* Cr5Cu3Ge2As5 (P-62m, No. 189): ML-r2SCAN meta-GGA ε″ (interband, 1 eV) 24.2
* Y2MgAg4Al3 (P-4m2, No. 115): ML-r2SCAN meta-GGA ε″ (interband, 1 eV) 24.9
* La3Pt4Zn2 (C2/m): ML-r2SCAN meta-GGA ε″ (interband, 1 eV) 33.7
* WBi3 (Pmmn, No. 59): ML-r2SCAN meta-GGA ε″ (interband, 1 eV) 30.2
* Zr4Ni2IrAu (Cm, No. 8): ML-r2SCAN meta-GGA ε″ (interband, 1 eV) 43.7
* Zr2IrGe (Fm-3m): ML-r2SCAN meta-GGA ε″ (interband, 1 eV) 26.8
* PrY5Nb2Au (P4/mmm, No. 123): ML-r2SCAN meta-GGA ε″ (interband, 1 eV) 40.8
* La4Ir3Pd (P-42m, No. 111): ML-r2SCAN meta-GGA ε″ (interband, 1 eV) 23.4
* AgAuSb (F-43m, No. 216): ML-r2SCAN meta-GGA ε″ (interband, 1 eV) 15.2
* Sc6RuCa2 (P-62m, No. 189): ML-r2SCAN meta-GGA ε″ (interband, 1 eV) 32.4
* SrAuCuIn (R3m, No. 160): ML-r2SCAN meta-GGA ε″ (interband, 1 eV) 19.0
* EuMg3Mn4O12 (Im-3, No. 204): ML-r²SCAN+U ε″ (interband, 1 eV) 1.28
* ScCo2Ga3 (P6/mmm, No. 191): ML-r2SCAN meta-GGA ε″ (interband, 1 eV) 35.3
* CoRhIn2 (P4/mmm, No. 123): ML-r2SCAN meta-GGA ε″ (interband, 1 eV) 26.0
* CoPtAl2 (P4/mmm, No. 123): ML-r2SCAN meta-GGA ε″ (interband, 1 eV) 11.1
* Y6InAs2Se3 (C2/m): ML-r2SCAN meta-GGA ε″ (interband, 1 eV) 14.8
* Ti4Y4Zn (I4/mmm, No. 139): ML-r2SCAN meta-GGA ε″ (interband, 1 eV) 38.1
* LiSc2Mg8 (I4/mmm, No. 139): ML-r2SCAN meta-GGA ε″ (interband, 1 eV) 41.4
* Y5PtZn2 (I4/mmm): ML-r2SCAN meta-GGA ε″ (interband, 1 eV) 35.2
* VZnRh2 (P4/mmm, No. 123): ML-r2SCAN meta-GGA ε″ (interband, 1 eV) 40.5
* VRh2O6 (P-31m, No. 162): ML-r²SCAN+U ε″ (interband, 1 eV) 7.0
* Y4CuPt3 (R3m, No. 160): ML-r2SCAN meta-GGA ε″ (interband, 1 eV) 35.3
* Ir4Zn2Al3 (I4/mmm, No. 139): ML-r2SCAN meta-GGA ε″ (interband, 1 eV) 17.9
* Nb2ZnSe4S2 (C2/m, No. 12): ML-r²SCAN+rVV10 ε″ (interband, 1 eV) 5.7